ML estimates for known or invented materials:

Compound, Symmetry, Method, Hole effective mass along c [m_e]
Sr₂CaAsP, Cmc2₁, ML-r²SCAN+rVV10, 0.7
ErLu₄SbW₂O₁₆, Aea2, ML-r²SCAN, 9
NaLiMgF₄, P2₁, ML-r²SCAN, 12
MgCrAs2O7, P21/c, ML-r²SCAN+U, 19
LiH₂At, Cmcm, ML-r²SCAN+rVV10, 1.9
cesium pentafluoroaluminate (Cs₂AlF₅), P4/mmm, ML-r²SCAN, 6
Li2La3AgO9, R-3c, ML-r²SCAN, 4
Mg₂CrPtF₁₁, R3̄, ML-r²SCAN+U, 12
Mg₂Ta₄GeS₁₀, P1̄, ML-r²SCAN, 1.1
Cs2Ga6Ge3S14, P-3m1, ML-r²SCAN+rVV10, 6
Sr₃DyP₃, P2₁/c, ML-r²SCAN+rVV10, 1.2
RbPbRhCl₆, P312, ML-r²SCAN+U+rVV10, 13
CoGa₂TiO₆, R3, ML-r²SCAN+U, 13
C₁₀H₁₀Br₂ZnO₂S₂, Fdd2, ML-r²SCAN+rVV10, 5
SrVSn(PO₄)₃, R3c, ML-r²SCAN+U, 26
YTlMoSO₈, P3̄m1, ML-r²SCAN, 2.2
KTaS3, Pnma, ML-r²SCAN+rVV10, 3
CrFeF10, Cmmm, ML-r²SCAN+U, 7
TlP₂H₂Br₅Cl₈, C2, ML-r²SCAN+rVV10, 3
CaInCuMoBr₆F, Cm, ML-r²SCAN+U, 4
Sb4Se5I2, Pnma, ML-r²SCAN+rVV10, 1.2
Rb2Sn(IO3)6, R-3, ML-r²SCAN, 6
Sr₂ZrF₈, I4̄2m, ML-r²SCAN, 10
Ga(SH)S, Pna2₁, ML-r²SCAN, 1.9